| formula | space group | functional | vibrational free energy (50 K) [meV/atom] |
|---|---|---|---|
| HfSi₁₄Sn₃ | Pm, #6 | ML-r²SCAN | 49.6 |
| Y₂LaFeO₄ | P2/m, #10 | ML-r²SCAN+rVV10 | 49.1 |
| CaMnS₂ | R3m, #160 | ML-r²SCAN+rVV10 | 34.8 |
| ScV₃O₉ | C2/m, #12 | ML-r²SCAN+U | 75.5 |